Estimated by a model fitted to DFT

Formula, System, Functional, Kinetic barrier to long-range diffusion [eV]
3C-SiC, interstitial Cr carrying total charge 0, surrogate r2SCAN, 3.05